# Estimates from a network trained on simulations for real and hypothetical materials

When amorphous Mg19Nb7Se36S38 is calculated with ML-r2SCAN+rVV10 (remark: a learned potential made the glass), the energy of formation from the elements is -0.61 eV per atom. When germanium-arsenic-tellurium glass (18 at.% Ge, 59 at.% As and 23 at.% Te) is calculated with ML-r2SCAN+rVV10 (remark: a learned potential made the glass), the energy of formation from the elements is 0.10 eV per atom. We ran ML-r2SCAN+rVV10 on silicon-phosphorus glass (23 at.% Si and 77 at.% P) (remark: a learned potential made the glass) and found that its energy of formation from the elements is -0.09 eV per atom. We ran ML-r2SCAN+rVV10 on Zn-Te-Sn-Hf-O glass (cation ratio Zn:Te:Sn:Hf = 47:25:20:8) (remark: a learned potential made the glass) and found that its energy of formation from the elements is -1.78 eV per atom. We ran ML-r2SCAN+rVV10 on aluminum-antimony-selenium glass (18 at.% Al, 10 at.% Sb and 72 at.% Se) (remark: a learned potential made the glass) and found that its energy of formation from the elements is -0.38 eV per atom. When amorphous Ta58Bi28Ni14 oxide is calculated with ML-r2SCAN+rVV10 (remark: a learned potential made the glass), the energy of formation from the elements is -2.54 eV per atom. We ran ML-DFT (r2SCAN) on nickel-titanium-nitrogen glass (50 at.% Ni, 16 at.% Ti and 34 at.% N) (remark: a learned potential made the glass) and found that its energy of formation from the elements is -0.37 eV per atom. When germanium-antimony-tellurium-selenium glass (12 at.% Ge, 18 at.% Sb, 24 at.% Te and 46 at.% Se) is calculated with ML-r2SCAN+rVV10 (remark: a learned potential made the glass), the energy of formation from the elements is -0.10 eV per atom.